ML-GW (G0W0@r2SCAN) gives Tl6Zn2MoW3O23 [P42/mnm] an estimated band gap of 1.94 eV.
ML-HSE predicts that Sr4Si3O10 [Cmce] has an estimated band gap of 6.10 eV.
ML-HSE predicts that hollandite-type KRu4O8 has an estimated band gap of 0.09 eV.
ML-G0W0 with spin-orbit coupling predicts that RbK2InBi2 [Ibam] has an estimated band gap of 0.63 eV.
ML-HSE predicts that PbRhTeO6 [P-31c] has an estimated band gap of 1.06 eV.
ML-HSE predicts that Y4As2Se3 [P63/mmc] has an estimated band gap of 0.69 eV.
ML-HSE gives AgLaTe2 [R3m] an estimated band gap of 1.80 eV.
ML-HSE predicts that C15H14P2OTi2 [P-1] has an estimated band gap of 3.13 eV.